Estimated by a model fitted to DFT

3C-SiC (space group F-43m), C monovacancy as a nearest neighbour of substitutional Ge on the Si site | surrogate HSE06 | complex binding energy with E_F at the valence band's top: 0.43 eV
wurtzite AlN, single Mn atom replacing Al as a nearest neighbour of Ge occupying one Al site | estimated HSE06 | energy released by the reaction Ge_Al(+1) + Mn_Al(+1) → Ge_Al–Mn_Al(+2): -0.46 eV
SnO2 (space group P42/mnm), Ta migration by the interstitial mechanism, rutile, charge +4 | ML-estimated HSE06 | migration energy: 1.33 eV
polar orthorhombic HfO2, La on Hf's site next to Lu on Hf's site | ML-predicted HSE06 | E_B (neutral): 0.73 eV
monoclinic ZrO2 (space group P21/c), complex of one Na atom in place of a host Zr atom and one La atom in place of a host Zr atom at nearest-neighbour separation | surrogate HSE06 | binding energy (positive if they attract) (La_Zr(0) + Na_Zr(+1) → La_Zr–Na_Zr(+1)): 0.78 eV
zinc-blende InP, V_P-Be_i pair | surrogate HSE06 | binding energy (Fermi level at the conduction band's bottom): 1.72 eV
tungstenite (WS2) (space group P63/mmc), complex of O occupying one S site and Mg occupying one W site at nearest-neighbour separation | ML-HSE06 | binding energy (positive if they attract) (Mg_W(0) + O_S(0) → Mg_W–O_S(0)): 0.88 eV
β-Ga2O3, Mo atom occupying a Ga site paired with P at an O site | ML-predicted HSE06 | association energy for Mo_Ga(+2) + P_O(+1) → Mo_Ga–P_O(+3): -0.21 eV
bixbyite In2O3 (space group Ia-3), extra, interstitial C atom next to a K atom at an interstitial site | estimated HSE06 | binding energy associated with C_i(0) + K_i(+1) → C_i–K_i(+1): 0.41 eV
Y2O3, mobile interstitial Cu in the +2 charge state, bixbyite | surrogate r2SCAN | activation energy for migration: 0.89 eV
CoSi2, La substituting Co and migrating via a Co vacancy, fluorite-type | ML-predicted r2SCAN | migration energy: 3.16 eV
rutile GeO2 (space group P42/mnm), substitutional Ga on the Ge sublattice beside Fe at a Ge site | ML-estimated HSE06 (remark: shallow levels aren't counted) | +1/0 level, VBM-referenced: 0.49 eV
2H-MoS2 (space group P63/mmc), Y-on-Mo substitution directly beside one Te atom in place of a host S atom | ML-predicted HSE06 (remark: shallow levels aren't counted) | ε(-1/-2) referenced to the valence band edge: 0.67 eV
alpha-Al2O3 (space group R-3c), Ca at a site normally held by Al directly beside one O atom in place of a host Al atom | ML-HSE06 (remark: shallow levels aren't counted) | position of the 0/-1 level above the VBM: 3.51 eV
orthorhombic Si2N2O, first-neighbour pair formed by Hf substituting for Si and O occupying one N site | estimated HSE06 (remark: shallow levels aren't counted) | ε(-1/-3) − E_V: 5.98 eV
zinc-blende BAs, nearest-neighbor pair of an extra, interstitial F atom and O in place of one As atom | ML-HSE06 | binding energy (attraction positive) for O_As(0) + F_i(-1) → O_As–F_i(-1): 1.24 eV